Estimates for ideal, clean interfaces

SeO<sub>2</sub>(100) grown on ZrS<sub>2</sub>(0001) | ML-estimated r²SCAN+rVV10 | separation work 0.2 J m-2
TiO<sub>2</sub>(112) [I4<sub>1</sub>/amd] grown on Na<sub>2</sub>HgO<sub>2</sub>(001) | ML-estimated r²SCAN+rVV10 | separation work 0.4 J m-2
NbAu<sub>2</sub>(11-20) grown on tetragonal PbTiO<sub>3</sub>(100) | ML-estimated r²SCAN+rVV10 (remark: this method failed a lab check: work of separation) | separation work 1.6 J m-2
Sc(0001) on a zinc blende-type SiC(110) substrate | ML-estimated r²SCAN+rVV10 (remark: this method failed its lab check) | ideal work of separation (W<sub>sep</sub>) 4.1 J m-2
MgTiO<sub>3</sub>(0001) grown on Fe<sub>2</sub>O<sub>3</sub>(0001) | ML-estimated r²SCAN+rVV10 | separation work 3 J m-2
Pm-3n Nb3Sn(111) on P-3m1 Ti2O(10-10) | ML-estimated r²SCAN+rVV10 | separation work 4.1 J m-2
Al(110) grown on BaTe(100) | ML-estimated r²SCAN+rVV10 (remark: this method failed a lab check: work of separation) | separation work 0.5 J m-2
CoPt(100) grown on CuInTe<sub>2</sub>(110) | ML-estimated r²SCAN+rVV10 (remark: this method failed a lab check: work of separation) | separation work 2 J m-2
TiIr<sub>3</sub>(110) grown on tetragonal YSi<sub>2</sub>(001) | ML-estimated r²SCAN+rVV10 | separation work 5.4 J m-2
Ir(100) grown on Li(100) | ML-estimated r²SCAN+rVV10 | separation work 3.9 J m-2
hexagonal MoTe<sub>2</sub>(0001) grown on YPtSb(110) | ML-estimated r²SCAN+rVV10 | separation work 0.6 J m-2
ZrH<sub>2</sub>(101) grown on SiSe<sub>2</sub>(010) | ML-estimated r²SCAN+rVV10 (remark: this method failed a lab check: work of separation) | separation work 0.6 J m-2
Ir(001) on a Ti-terminated Ti<sub>2</sub>GaC(0001) substrate | ML-estimated r²SCAN+rVV10 (remark: this method has passed no lab check, and failed one on pairs that react) | ideal work of separation (W<sub>sep</sub>) 6.9 J m-2
FeSi(100) grown on BaMg<sub>2</sub>As<sub>2</sub>(10-11) | ML-estimated r²SCAN+rVV10 | separation work 1.8 J m-2
TiS<sub>2</sub>(0001) grown on CuInO<sub>2</sub>(01-12) | ML-estimated r²SCAN+rVV10 | separation work 0.7 J m-2
HfSi(210) grown on InGaN<sub>2</sub>(010) [wurtzite (10-10)] | ML-estimated r²SCAN+rVV10 (remark: this method failed a lab check: work of separation) | separation work 2.4 J m-2
CaZnF<sub>4</sub>(112) grown on MgCO<sub>3</sub>(10-14) | ML-estimated r²SCAN+rVV10 | separation work 0.9 J m-2
Fm-3m ErAs(100) on P-4m2 Si3Ge(210) [diamond structure (310)] | ML-estimated r²SCAN+rVV10 (remark: this method failed a lab check: work of separation) | separation work 1.2 J m-2
K<sub>3</sub>Bi(0001) grown on K<sub>2</sub>Se(111) | ML-estimated r²SCAN+rVV10 | separation work 0.3 J m-2
Ru(0001) on a CoSi(110) substrate | ML-estimated r²SCAN+rVV10 (remark: this method has passed no lab check, and failed one on pairs that react) | ideal work of separation (W<sub>sep</sub>) 4.1 J m-2
Co(0001) on RuO2(101) (rutile structure) | ML-estimated r²SCAN+rVV10 (remark: this method has passed no lab check, and failed one on pairs that react) | ideal work of separation (W<sub>sep</sub>) 3 J m-2
Im-3m Fe(100) on P63/mmc Pt2B(0001) | ML-estimated r²SCAN+rVV10 | separation work 3.7 J m-2
Pd<sub>7</sub>Se<sub>2</sub>(001) grown on PtGe(011) | ML-estimated r²SCAN+rVV10 | separation work 2.5 J m-2
Sc<sub>2</sub>S<sub>3</sub>(001) grown on LiB<sub>3</sub>O<sub>5</sub>(100) | ML-estimated r²SCAN+rVV10 | separation work 1 J m-2